Properties predicted by machine learning for materials that may not exist

We ran ML-r2SCAN+rVV10 on AsPt₂Te₂ [No. 194] and found that its Re εr at 633 nm wavelength is -5.
When ScZrOsIr [No. 216] is calculated with ML-r2SCAN, the Re εr at 633 nm wavelength is -3.
We ran ML-r2SCAN on MgRh₃As [No. 107] and found that its Re εr at 633 nm wavelength is -4.
When Mg3GaSn2 [Cmmm] is calculated with ML-r2SCAN, the Re εr at 633 nm wavelength is -16.
When Y₂Rh₂Zn [No. 15] is calculated with ML-r2SCAN, the Re εr at 633 nm wavelength is 2.
We ran ML-r2SCAN on La2MnNi3As4 [P-4m2] and found that its Re εr at 633 nm wavelength is 4.
When La₇Hg₃ [No. 71] is calculated with ML-r2SCAN, the Re εr at 633 nm wavelength is -12.
When Sc₃Cu₄Ho [No. 25] is calculated with ML-r2SCAN, the Re εr at 633 nm wavelength is -7.
We ran ML-r2SCAN on Y2PO [R-3m] and found that its Re εr at 633 nm wavelength is 0.
We ran ML-r2SCAN on Ho₅Au₂Ge [No. 140] and found that its Re εr at 633 nm wavelength is -4.
We ran ML-r2SCAN on Pd₂CCu [No. 123] and found that its Re εr at 633 nm wavelength is -2.
When CoRh₄Zn₂Si [No. 123] is calculated with ML-r2SCAN, the Re εr at 633 nm wavelength is 2.
When Ca₃Re₃Ir₁₅O₁₁ [No. 119] is calculated with ML-r2SCAN, the Re εr at 633 nm wavelength is 6.
When Y₃Sn₄Bi₁₂RuRh₂ [No. 160] is calculated with ML-r2SCAN, the Re εr at 633 nm wavelength is -2.
We ran ML-r2SCAN on NbFe₇Co₂₄ [No. 221] and found that its Re εr at 633 nm wavelength is -5.
We ran ML-r2SCAN on Nb4Rh5Ir [P-1] and found that its Re εr at 633 nm wavelength is 1.
We ran ML-r2SCAN on CaCoZnSi₂ [No. 119] and found that its Re εr at 633 nm wavelength is 4.
We ran ML-r2SCAN on GaF₂ZrN₄ [No. 10] and found that its Re εr at 633 nm wavelength is 3.
When BaCaSnSbAs [No. 63] is calculated with ML-r2SCAN+rVV10, the Re εr at 633 nm wavelength is 8.
When Sc₃Sn₉B₈Ru₄ [No. 8] is calculated with ML-r2SCAN, the Re εr at 633 nm wavelength is 11.
We ran ML-r2SCAN on K₃Sr₄Ag₄Au₁₁ [No. 191] and found that its Re εr at 633 nm wavelength is -5.
When MgNb₂Ru₃ [No. 123] is calculated with ML-r2SCAN, the Re εr at 633 nm wavelength is 16.
We ran ML-r2SCAN on Y2GaAl3 [Pmm2] and found that its Re εr at 633 nm wavelength is 4.
We ran ML-r2SCAN on YbY [Pm-3m] and found that its Re εr at 633 nm wavelength is -4.
When Ca₂Rh₄GaSn₃ [No. 115] is calculated with ML-r2SCAN, the Re εr at 633 nm wavelength is -7.
We ran ML-r2SCAN on MgYAu₂Ge₂ [No. 164] and found that its Re εr at 633 nm wavelength is 1.
We ran ML-r2SCAN on Ca2Rh3As2 [C2/m] and found that its Re εr at 633 nm wavelength is -1.
When Ba6Y3Al2Ga4 [P3m1] is calculated with ML-r2SCAN, the Re εr at 633 nm wavelength is 1.
When PtPdBi [No. 129] is calculated with ML-r2SCAN, the Re εr at 633 nm wavelength is -7.
When W₈Te [No. 139] is calculated with ML-r2SCAN, the Re εr at 633 nm wavelength is 6.
When SrCoZnF [No. 129] is calculated with ML-r2SCAN+rVV10, the Re εr at 633 nm wavelength is 1.
We ran ML-r2SCAN on Au₅Sr [No. 155] and found that its Re εr at 633 nm wavelength is -9.